Predictions of a model fitted to DFT for possibly hypothetical materials:

NaPt2Se3 (P-3m1) by ML-r2SCAN meta-GGA (remark: without LO-TO splitting) => highest phonon wavenumber at q = 0 (without LO–TO splitting) 236 cm⁻¹
Al2MgPd2 (Immm, #71) by ML-r2SCAN meta-GGA (remark: without LO-TO splitting) => highest phonon wavenumber at q = 0 (without LO–TO splitting) 341 cm⁻¹